Q: What does ML-r²SCAN+rVV10 give for SrGePt6Rh2 (P21/m)?
A: The plasma frequency is 3.12 eV.

Task: estimate the ML-DFT-r2SCAN result for Nb3V2Mo2 (I4mm).
Answer: plasma frequency 5.81 eV

Q: What does ML-DFT-r2SCAN give for NiY2GaC (R3m)?
A: The plasma frequency is 3.80 eV.

Task: estimate the ML-DFT-r2SCAN result for SrCa3AlAg14Sn13 (No. 164).
Answer: plasma frequency 3.45 eV

Task: estimate the ML-DFT-r2SCAN result for CaZnIn2 (No. 63).
Answer: plasma frequency 4.65 eV

Task: estimate the ML-DFT-r2SCAN result for CaNb4Te8 (Immm).
Answer: plasma frequency 1.71 eV

Task: estimate the ML-DFT-r2SCAN result for Ba8AuIn2 (No. 12).
Answer: plasma frequency 1.37 eV

Q: What does ML-DFT-r2SCAN give for MnZn2Cu6Pt3 (No. 59)?
A: The plasma frequency is 4.70 eV.

Q: What does ML-DFT-r2SCAN give for Mg4Sc4Al2PdPt (P63/mmc)?
A: The plasma frequency is 2.44 eV.

Task: estimate the ML-DFT-r2SCAN result for Hf3AlB8 (No. 191).
Answer: plasma frequency 4.58 eV

Task: estimate the ML-DFT-r2SCAN result for TaNbV10As6N6 (No. 12).
Answer: plasma energy in r2SCAN 2.02 eV

Q: What does ML-DFT-r2SCAN give for Ca5Ge2As (I4/mcm)?
A: The plasma frequency is 0.42 eV.

Task: estimate the ML-DFT-r2SCAN result for Pd2ZnIn (P4/mmm).
Answer: plasma frequency 7.56 eV

Q: What does ML-DFT-r2SCAN give for Hf2AlIr (P63/mmc)?
A: The plasma frequency is 3.57 eV.

Task: estimate the ML-DFT-r2SCAN result for HfRh3 (P-1).
Answer: plasma frequency 4.25 eV

Task: estimate the ML-DFT-r2SCAN result for Ca2PdGa5 (Cmcm).
Answer: plasma frequency 3.50 eV

Q: What does ML-DFT-r2SCAN give for Fe4GeC3 (No. 194)?
A: The plasma frequency is 2.50 eV.

Q: What does ML-DFT-r2SCAN give for La2Pd3Au4 (No. 63)?
A: The plasma frequency is 3.24 eV.

Task: estimate the ML-DFT-r2SCAN result for CaFeSi2 (No. 150).
Answer: plasma frequency 1.46 eV

Q: What does ML-DFT-r2SCAN give for Hf2TiRh3 (No. 71)?
A: The plasma frequency is 3.39 eV.

Task: estimate the ML-DFT-r2SCAN result for Cu2NiPt9Au3 (No. 123).
Answer: plasma frequency 5.26 eV

Task: estimate the ML-DFT-r2SCAN result for Ba3Cu2Au4 (No. 12).
Answer: plasma frequency 3.79 eV

Task: estimate the ML-DFT-r2SCAN result for TiNb8Mo3 (No. 156).
Answer: plasma frequency 4.81 eV

Task: estimate the ML-DFT-r2SCAN result for AuCuGe (No. 194).
Answer: plasma energy in r2SCAN 7.23 eV

Task: estimate the ML-r²SCAN, from the Fermi surface result for La4HN (No. 12).
Answer: mean plasma frequency 2.67 eV

Q: What does ML-r²SCAN+rVV10 give for CaLa3Sb4 (No. 31)?
A: The plasma frequency is 1.89 eV.

Task: estimate the ML-DFT-r2SCAN result for HoIrSi (No. 62).
Answer: plasma frequency 2.75 eV

Task: estimate the ML-DFT-r2SCAN result for SrLaMg2Si3Ni7 (No. 8).
Answer: plasma frequency 3.32 eV

Q: What does ML-DFT-r2SCAN give for CaZr2Ir2 (No. 139)?
A: The plasma frequency is 3.62 eV.

Q: What does ML-DFT-r2SCAN give for Ho2NiGe2 (C2/m)?
A: The plasma frequency is 2.61 eV.

Q: What does ML-r²SCAN+rVV10 give for LaMgSb2 (No. 129)?
A: The plasma frequency is 3.75 eV.

Q: What does ML-DFT-r2SCAN give for MgPtCuIn (No. 216)?
A: The plasma frequency is 8.02 eV.